ML estimates for materials that may not exist

Within ML-r²SCAN, NaNdO2 [R-3m] (at 300 K) is found to have an isotopically pure lattice thermal conductivity of 4.9 W/(m K).
The (110) surface of PtSi [P213] was studied in an ML model of the study of adsorption in HSE06+D4 (starting from r2SCAN's structures), where its ΔE_Cl* (HSE06+D4) equals -1.25 eV.
orthorhombic CaNi5As2 [Immm] was studied in ML-r²SCAN, where its shear modulus μ equals 57 GPa.
Within ML-r2SCAN+rVV10, amorphous Si75Zr25 oxynitride with 29% N (remark: a learned potential made the glass) is found to have a Young's modulus of 113 GPa.
orthorhombic MgHf3N [Cmcm] was studied in ML-r2SCAN, quasi-harmonic to first order, where its α_V/3 at 300 K (r2SCAN) equals 7.6 ×10⁻⁶ K⁻¹.
N_O in monoclinic BaGe(PO4)2 [C2/m] was studied in ML-r2SCAN with HSE06 band edges (remark: further charges may be stable), where its (1-/0) charge transition level above the VBM equals 2.75 eV.
Within ML-r²SCAN, the (01-15) surface of rhombohedral Sc3N2 [R-3m] is found to have a WF of 2.75 eV.
Within ML-r²SCAN, YMg8Ga3AgP3 [C2] is found to have an estimated band gap of 0.00 eV.
a WC-type MoP(10-11)/α-ThSiO4(100) Schottky contact was studied in ML-r2SCAN+rVV10 with HSE06 band edges (remark: this method failed a lab check), where its Schottky barrier Φ_n equals 2.64 eV.
tetragonal Sc4In [I4/m] was studied in ML-r²SCAN, where its plasma frequency equals 2.33 eV.
Ta38Si36Ga26 glass was studied in ML-r2SCAN+rVV10 (remark: a learned potential made the glass), where its formation energy per atom equals -0.11 eV/atom.
Within ML-r²SCAN, B in Au at 750 K is found to have a grain boundary segregation free energy of -0.22 eV.
triclinic Hf2Zn2SiS8 [P-1] was studied in ML-r²SCAN, where its shear modulus μ equals 20.0 GPa.
Within ML-r2SCAN+rVV10, cubic YIn15N16 [I-43m] is found to have a hole effective mass of 1.61 mₑ.
orthorhombic Sr2TiF7 [I2_12_12_1] was studied in ML-r2SCAN+U, where its estimated band gap equals 2.03 eV.
The (0001) surface of Ta3Ti8NbSn2Ge6 [R3m] was studied in an ML model of the study of adsorption in HSE06 (starting from r2SCAN's structures), where its ΔE_O* (HSE06) equals -2.44 eV.
The (100) surface of monoclinic Lu2I5Cl [C2] was studied in ML-r2SCAN+rVV10, where its surface energy σ equals 0.12 J/m2.
Within ML-r²SCAN, the (110) surface of MgBeSe2 [Pna21] is found to have an ionization potential (IP) of 6.41 eV.
tetragonal PrB2O4Cl [I-4m2] was studied in ML-r2SCAN+U+rVV10, with HSE06's ε∞, where its ε(0) equals 8.7.
Within ML-r2SCAN+rVV10, the PdTeSe homobilayer (remark: this method failed a lab check) is found to have a work of adhesion of 0.597 J/m2.
Within ML-r²SCAN, Fe66Nb24Al10 glass (remark: a learned potential made the glass) is found to have a density (d) of 7.55 g cm⁻³.
Within ML-r²SCAN, the (110) surface of Sc2MoO6 [P42/mnm] is found to have an ionization potential (IP) of 7.25 eV.
Within ML-r2SCAN+U, Fe and At on each other's sites in trigonal BaFeAtO6 [P312] (charge: 0) is found to have a formation energy of a close antisite pair of 1.14 eV.
Within ML-r²SCAN, Y and Co on each other's sites in CaCu5-type YCo5 (charge: 0) is found to have a formation energy of a close antisite pair of 2.68 eV.